crystal & space group & method & formation energy [eV per atom] \\
\hline
V$_{3}$NiC$_{4}$ & Pm & ML-r²SCAN & -0.28 \\
La$_{5}$Sc$_{9}$Ti$_{6}$Pt$_{10}$ & Pmc2$_{1}$ & ML-r²SCAN & -0.91 \\